Throughout this document, values are a machine-learned model's estimates of what the named functional would produce, not calculations or measurements. Some random noise has been added.

Checked the ML-estimated r2SCAN relaxed work of separation (impurity left on the energetically preferred surface) for Na(110) on bixbyite-type Sc2O3(110) with 8.8 atoms of Cl per square nanometre between them (remark: not checked against measurements) and got 0.9 J/m².
Method: ML-estimated r2SCAN+rVV10; property: relaxed interfacial work of separation; structure: the interface between TiN(001) and molybdenum disilicide-type MoSi2(001) containing Cl at a coverage of 0.20 ML (remark: this method has passed no lab check, and failed one on pairs that react); value: 0.56 J/m2.
With ML-estimated r2SCAN, the relaxed separation work for a layer of Pd(001) on a substrate of Y2SiO5(-111) (X2 oxyorthosilicate structure) with B impurities at 5.3e14 cm⁻² sandwiched between them (remark: not checked against measurements) is 0.81 J/m2.
The short answer is that the ML-estimated r2SCAN relaxed work of adhesion for the interface between CoAl(110) and TiSi2(001) (C54 structure) containing P at 7.7 atoms per nm² (remark: not checked against measurements) is about 1.5 J/m².
In ML-estimated r2SCAN+rVV10, the impurity-modified work of separation associated with a layer of Au(001) on a substrate of CrB-type VB(111) with 5.7 atoms/nm² of Mn sandwiched between them (remark: this method has passed no lab check, and failed one on pairs that react) is 3.6 J/m².
[ML-estimated r2SCAN+rVV10] The film-substrate work of separation (including relaxation, with the impurity remaining on the surface where it is more stable) for SiC(110) (zinc blende structure) covered first with Mn at 1 monolayer coverage and then with Cd(0001) (remark: this method failed its lab check) is 2.8 J/m².
In this work, the work of separation (relaxed separated slabs minus the joined interface, per unit area, with the impurity on its preferred side) for the Ir(001)/TiO2(100) (rutile structure) junction incorporating an amount of B equivalent to 0.18 ML (remark: not checked against measurements) at the ML-estimated r2SCAN level is 0.5 J/m2.
Evaluating the interfacial work of separation for the Mg(0001)/V-ended V3Si(001) (A15 structure) junction incorporating Al at a dose of 7.3e14 cm^-2 (remark: not checked against measurements) with ML-estimated r2SCAN gives 1.9 J/m².
With ML-estimated r2SCAN, the film-substrate work of separation (including relaxation, with the impurity remaining on the surface where it is more stable) for Ni(111) on monoclinic tungsten trioxide-type WO3(010) with an amount of C equivalent to 0.52 ML between them (remark: not checked against measurements) is about 0.3 J/m2.
The interfacial work of separation for Zn(0001) in contact with NbB(111) (CrB structure) across an interface containing Zr at 0.36 monolayer coverage (remark: this method has passed no lab check, and failed one on pairs that react), according to ML-estimated r2SCAN+rVV10, is 2.7 J/m².
